Estimated by a model fitted to DFT

monoclinic ZrO2 (P2_1/c, No. 14), (Ti_Zr + Na_i) complex | surrogate HSE | binding energy E_b (neutral pair from neutral constituents, > 0 is attractive) 2.08 eV
monoclinic HfO2 (P2_1/c, No. 14), (Cu_Hf + Sn_Hf) complex | ML-predicted HSE (remark: shallow levels aren't counted) | (−2/−1) thermodynamic transition level above the valence band edge 2.02 eV
HfZrO4 (Pc), As on O's site next to La on Zr's site, an ordered alloy | estimated HSE | binding energy E_b (As_O^{+7} + La_Zr^{-1} -> (As_O–La_Zr)^{+6}, > 0 is attractive) 1.65 eV
Ge, (As_Ge + Pt_Ge) complex | ML-HSE | binding energy E_b (As_Ge^{+1} + Pt_Ge^{-1} -> (As_Ge–Pt_Ge)^{0}, > 0 is attractive) 0.59 eV
quartz (SiO2) (P3_221, No. 154), (N_O + Vac_Si) complex | surrogate HSE | binding energy E_b (N_O^{-1} + Vac_Si^{-4} -> (N_O–Vac_Si)^{-5}, > 0 is attractive) -2.43 eV
ZrSiO4 (I41/amd), Be on Zr's site next to interstitial Li | surrogate HSE | binding energy E_b (Be_Zr^{-2} + Li_i^{+1} -> (Be_Zr–Li_i)^{-1}, > 0 is attractive) 1.87 eV
Si, Vac_Si-mediated Bi_Si diffusion, charge state 0 | ML-r²SCAN | migration barrier 1.99 eV
Y2O3 (Ia-3), I migration by the vacancy mechanism, bixbyite, on O's site, paired with a vacancy of O, charge +1 | ML-estimated r²SCAN | migration barrier 2.73 eV
cubic diamond (C), defect pair of vanadium at a substitutional site and the Be interstitial | surrogate HSE | binding energy E_b (vanadium_C^{0} + Be_i^{+1} -> (vanadium_C–Be_i)^{+1}, > 0 is attractive) 1.22 eV
tungstenite (WS2) (P6_3/mmc, No. 194), defect pair of Mg incorporated on the W sublattice and the vanadium interstitial | ML-predicted HSE | binding energy E_b (neutral pair from neutral constituents, > 0 is attractive) 3.6 eV
beta-Si3N4 (P6_3/m, No. 176), (Mg_Si + Be_i) complex | estimated HSE (remark: shallow levels aren't counted) | (0/+1) thermodynamic transition level above the valence band edge 0.24 eV
hexagonal GeO2, defect pair of Zn incorporated on the Ge sublattice and the vanadium interstitial | ML-predicted HSE | binding energy E_b (Zn_Ge^{-1} + vanadium_i^{+2} -> (Zn_Ge–vanadium_i)^{+1}, > 0 is attractive) 3.23 eV